1. hexagonal Dy₃MoO₉B in P6₃: ML-r²SCAN static dielectric constant ε0 14.5
2. rhombohedral AgLiB₂O₄ in R-3m: ML-r²SCAN static dielectric constant ε0 7.6
3. rhombohedral ZrYLiON₂ in R3m: ML-r²SCAN static dielectric constant ε0 34.5
4. CsNdSe2 in P63/mmc: ML-r2SCAN and r2SCAN+rVV10 static dielectric constant ε0 11.9
5. orthorhombic BiP₃O₉ in C222₁: ML-r²SCAN static dielectric constant ε0 12.4
6. Ca6Mn3BiAs2O18 in Amm2: ML-r2SCAN+U and PBEsol+U static dielectric constant ε0 21.7
7. Mg4Sb2Se in Fd-3m: ML-HSEsol static dielectric constant ε0 12.1
8. rhombohedral TaLi₄N₃O₁₂ in R3: ML-HSE06 static dielectric constant ε0 8.1
9. monoclinic Ti₂NiBeO₆ in Cc: ML-r²SCAN static dielectric constant ε0 22.2
10. Ca5FeSi6O18 in P-1: ML-r2SCAN+U and HSE06 static dielectric constant ε0 7.8
11. Ba3MnO4 in C2/m: ML-r2SCAN+U and HSE06 static dielectric constant ε0 27.5
12. rhombohedral TaLaSr₂O₆ in R3: ML-r²SCAN static dielectric constant ε0 22.1
13. Sc6IrO12 in R-3: ML-r2SCAN and HSE06 static dielectric constant ε0 24.3
14. Nd3PmPa4O16 in P-4m2: ML-r²SCAN static dielectric constant ε0 24.1
15. trigonal Hf₂SiO₆ in P312: ML-r2SCANh static dielectric constant ε0 17.5
16. tetragonal Al₂ZnS₄ in P-4n2: ML-r²SCAN static dielectric constant ε0 7.7